Q: What does ML-HSE06 with spin–orbit coupling give for the In0.4375Al0.5625As/Ge heterojunction (substrate: In0.375Al0.625As(001)) (remark: this method failed a lab check)?
A: The hole barrier from the first layer into the second is -0.94 eV.

Q: What does ML-HSE06 with spin–orbit coupling give for GaAs0.3125Sb0.6875/In0.75Ga0.25As0.5P0.5 on InP(110) (remark: this method failed a lab check)?
A: The hole barrier from the first layer into the second is 0.78 eV.

Task: estimate the ML-HSE06 with spin–orbit coupling result for ZnSe0.5Te0.5/In0.1875Ga0.8125As0.375Sb0.625 on InP(001) (remark: this method failed a lab check).
Answer: hole barrier from the first layer into the second -0.98 eV

Task: estimate the ML-HSE06 with spin–orbit coupling result for the GaAs/GaP0.5Sb0.5 heterojunction (substrate: GaAs(001)) (remark: this method failed a lab check).
Answer: hole barrier from the first layer into the second -0.41 eV

Q: What does ML-HSE06 with spin–orbit coupling give for the Ge0.875Sn0.125/ZnS0.0625Se0.9375 heterojunction (substrate: In0.3125Al0.6875P(001)) (remark: this method failed a lab check)?
A: The hole barrier from the first layer into the second is 1.79 eV.

Q: What does ML-HSE06 with spin–orbit coupling give for the GaAs0.25Sb0.75/AlAs0.5Sb0.5 heterojunction (substrate: GaAs(001)) (remark: this method failed a lab check)?
A: The hole barrier from the first layer into the second is 0.75 eV.

Q: What does ML-HSE06 with spin–orbit coupling give for AlP0.5Sb0.5/InAs on GaSb(110) (remark: this method failed a lab check)?
A: The hole barrier from the first layer into the second is 0.01 eV.

Q: What does ML-HSE06 with spin–orbit coupling give for In0.1875Al0.8125As/In0.6875Ga0.3125As0.5P0.5 on GaAs(001) (remark: this method failed a lab check)?
A: The hole barrier from the first layer into the second is -0.31 eV.

Q: What does ML-HSE06 with spin–orbit coupling give for CdSe/AlAs0.25Sb0.75 on InAs(110) (remark: this method failed a lab check)?
A: The hole barrier from the first layer into the second is -1.12 eV.

Task: estimate the ML-HSE06 with spin–orbit coupling result for the In0.1875Al0.75Ga0.0625As/Al0.8125Ga0.1875As heterojunction (substrate: GaAs(001)) (remark: this method failed a lab check).
Answer: hole barrier from the first layer into the second 0.11 eV

Q: What does ML-HSE06 with spin–orbit coupling give for the Hg0.25Zn0.75S0.5625Se0.4375/Hg0.0625Zn0.9375Se0.875Te0.125 heterojunction (substrate: GaAs(001)) (remark: this method failed a lab check)?
A: The hole barrier from the first layer into the second is -0.42 eV.

Task: estimate the ML-HSE06 with spin–orbit coupling result for In0.1875Ga0.8125As/Al0.3125Ga0.6875As on AlP0.6875Sb0.3125(001) (remark: this method failed a lab check).
Answer: hole barrier from the first layer into the second 0.22 eV

Q: What does ML-HSE06 with spin–orbit coupling give for the In0.25Al0.125Ga0.625N/AlN heterojunction (substrate: GaN(0001)) (remark: this method failed a lab check)?
A: The hole barrier from the first layer into the second is 0.71 eV.

Q: What does ML-HSE06 with spin–orbit coupling give for the GaSb/In0.875Ga0.125As0.375P0.625 heterojunction (substrate: InP(001)) (remark: this method failed a lab check)?
A: The hole barrier from the first layer into the second is 1.06 eV.

Q: What does ML-HSE06 with spin–orbit coupling give for the In0.1875Al0.8125As0.875Sb0.125/GaAs0.25Sb0.75 heterojunction (substrate: GaSb(001)) (remark: this method failed a lab check)?
A: The hole barrier from the first layer into the second is -0.62 eV.

Q: What does ML-HSE06 with spin–orbit coupling give for Al0.75Ga0.25As/GaAs on Al0.3125Ga0.6875As(001) (remark: this method failed a lab check)?
A: The hole barrier from the first layer into the second is -0.44 eV.

Task: estimate the ML-HSE06 with spin–orbit coupling result for ZnSe0.875Te0.125/Al0.5625Ga0.4375As0.3125Sb0.6875 on InP0.6875Sb0.3125(001) (remark: this method failed a lab check).
Answer: hole barrier from the first layer into the second -0.77 eV

Q: What does ML-HSE06 with spin–orbit coupling give for the GaAs0.125P0.875/AlAs0.25P0.75 heterojunction (substrate: GaP(001)) (remark: this method failed a lab check)?
A: The hole barrier from the first layer into the second is 0.48 eV.

Task: estimate the ML-HSE06 with spin–orbit coupling result for the In0.25Ga0.75P/Zn0.4375Mg0.5625S0.9375Te0.0625 heterojunction (substrate: AlAs(001)) (remark: this method failed a lab check).
Answer: hole barrier from the first layer into the second 1.09 eV

Task: estimate the ML-HSE06 with spin–orbit coupling result for InAs/AlP on In0.625Al0.375As(001) (remark: this method failed a lab check).
Answer: hole barrier from the first layer into the second 0.66 eV

Task: estimate the ML-HSE06 with spin–orbit coupling result for Al0.125Ga0.875As/In0.125Al0.8125Ga0.0625As0.375P0.625 on In0.75Ga0.25P(110) (remark: this method failed a lab check).
Answer: hole barrier from the first layer into the second 0.57 eV

Task: estimate the ML-HSE06 with spin–orbit coupling result for the Al0.625Ga0.375Sb/In0.1875Ga0.8125As0.0625Sb0.9375 heterojunction (substrate: GaSb(001)) (remark: this method failed a lab check).
Answer: hole barrier from the first layer into the second -0.29 eV

Task: estimate the ML-HSE06 with spin–orbit coupling result for the Al0.875Ga0.125As0.1875P0.8125/Al0.0625Ga0.9375As0.625Sb0.375 heterojunction (substrate: GaAs(001)) (remark: this method failed a lab check).
Answer: hole barrier from the first layer into the second -1.29 eV

Q: What does ML-HSE06 with spin–orbit coupling give for the GaAs/Hg0.1875Zn0.375Mg0.4375S heterojunction (substrate: InP(001)) (remark: this method failed a lab check)?
A: The hole barrier from the first layer into the second is 1.51 eV.